Calculated results with some random noise added

| Crystal | Case | Method | Neutral-state association energy [eV] |
|---|---|---|---|
| m-HfO2 | nearest-neighbor pair of a Li atom at an interstitial site and an Al_Hf substitution | approximate HSE06 | 5.66 |